According to ML-r2SCAN+rVV10, Im-3m Ta(110) on Pna21 BeSiN2(120) (remark: this method failed a lab check) has a work of separation of 3.26 J/m².

At the ML-r2SCAN+U level, a neutral O vacancy in NaMg5Cr4Si5O20(PO4) (I-4c2) (O-rich) shows a formation energy of 4.97 eV.

At the ML-r2SCAN level, amorphous SiO2/HfO2 with an oxide layer of 50% P and 50% Zr, at 10.9×10¹⁴ cations/cm² (remark: a learned potential made the glass; this method failed a lab check; the HfO2 is largely crystalline) shows a threshold shift of -0.293 V.

According to ML-r2SCAN+rVV10 with HSE06 band edges, ZnSe(110) on DyNiSb(110) (remark: 4f levels left out) has a valence offset (film less substrate) of -1.43 eV.

At the ML-r2SCAN+rVV10 with HSE06 band edges level, an Ag atom occupying an O lattice site in C$_{6}$H$_{12}$O$_{2}$ (P$\bar{1}$, no. 2) (remark: further charges may be stable) shows a transition level above valence band (+1/0) of 2.20 eV.

At the ML-r2SCAN level, the U$_{2}$Co$_{6}$Al$_{19}$(103) surface (Pnma, no. 62) shows a work function of 4.11 eV.

At the ML-r2SCAN+rVV10 level, the ordered In$_{0.25}$Ga$_{0.75}$Sb(100) surface (P$\bar{4}$3m, no. 215) shows a surface energy of 0.74 J/m².

At the ML-r2SCAN level, amorphous Ta67Si23Zr10 oxynitride with 35% N (remark: a learned potential made the glass) shows a static dielectric constant of 18.6.

At the ML-r2SCAN level, the (101) surface of In3AsSe2 (I4/mmm) shows a surface energy of 0.35 J/m².

At the ML-r2SCAN level, RbNaZn$_{3}$O$_{4}$ (Cm, no. 8) (temperature: 300) shows a mean lattice thermal conductivity with one isotope of each element at 300 K by the Boltzmann equation in r2SCAN of 3.23 W/(m K).

According to ML-r2SCAN, GaTa$_{3}$N$_{6}$ (P2$_{1}$/m, no. 11) (at 300 K) has an isotopically pure lattice thermal conductivity of 3.22 W/(m K).

According to ML-r2SCAN, a film of La$_{2}$Sn$_{5}$ on diamond(110) has an interface energy of 4.02 J/m².

According to ML-HSE06, the (010) surface of SrFeMoO4 (Pmc21) (from the bulk band edges) has an ionization energy of 4.63 eV.

According to ML-r2SCAN+rVV10, Cs6TcTe2I4Br14 (C2/c) has an estimated band gap of 1.55 eV.

At the ML-r2SCAN+rVV10 with HSE06 band edges level, Ir(001) on C(110) (diamond structure) shows an electron barrier of 4.05 eV.

According to ML-r2SCAN, the neutral Co vacancy in Fe$_{2}$Co$_{3}$Ga (P$\bar{3}$m1, no. 164) (Co-rich) has a formation energy of 1.54 eV.

According to ML-r2SCAN, the Re$_{3}$C$_{2}$(0001) surface (R$\bar{3}$m, no. 166) has an adsorption energy of H by r2SCAN of -0.69 eV.

At the ML-r2SCAN level, the Bi$_{3}$Ru/a-Al$_{2}$O$_{3}$ interface (remark: a learned potential made the glass) shows a unrelaxed work of separation of 0.15 J/m².

According to ML-r2SCAN, the (100) surface of Sc12SnO20 (I213) (from the bulk band edges) has an ionization energy of 5.98 eV.

At the ML-r2SCAN level, As2Ni2In (Immm) shows an estimated band gap of 0.00 eV.

According to ML-r2SCAN, Ti$_{6}$ZnAs$_{2}$ (P$\bar{6}$2m, no. 189) has an estimated band gap of 0.00 eV.

At the ML-r2SCAN+U+rVV10 and HSE06 level, Ba3FeNb2O9 (C2/m) shows a static dielectric constant of 41.5.

At the ML-HSE06 with spin–orbit coupling level, ZnS0.9375Te0.0625/In0.3125Al0.6875P on AlP0.8125Sb0.1875(110) (remark: this method failed a lab check) shows a hole barrier from the first layer into the second of -0.35 eV.

According to ML-r2SCAN+rVV10, amorphous Si-Y-Sr-O (cation ratio Si:Y:Sr = 48:44:8) (remark: a learned potential made the glass) has a density of 3.93 g/cm³.

According to ML-r2SCAN, Ta$_{2}$Mn$_{3}$Fe (R$\bar{3}$m, no. 166) has a plasma frequency of 2.58 eV.

At the ML-GW (G0W0 from r2SCAN) level, ordered K$_{0.5}$Li$_{0.5}$NO$_{3}$ (Pc, no. 7) shows an estimated band gap of 7.96 eV.

According to ML-r2SCAN, Pu$_{4}$FeSi$_{12}$ (Im$\bar{3}$m, no. 229) has a shear modulus of 86 GPa.

At the ML-r2SCAN+rVV10 with HSE06 band edges level, Zn(0001) bonded to ZnGa$_{2}$O$_{4}$(001) shows an electron barrier of 0.79 eV.

According to ML-r2SCAN+rVV10, a neutral Po vacancy in Sn8Se7Po (P-1) (Po-rich) has a formation energy of 1.87 eV.

According to ML-PBEsol, SrAl$_{5}$ (P6/mmm, no. 191) has a bulk modulus of 62 GPa.

According to ML-HSE06, Re4In2Si5 (P-4c2) has an estimated band gap of 0.86 eV.

At the ML-r2SCAN+rVV10 level, the Gd$_{3}$H$_{2}$BrCl$_{6}$(0001) surface (P6$_{3}$/mmc, no. 194) shows a surface energy of 0.09 J/m².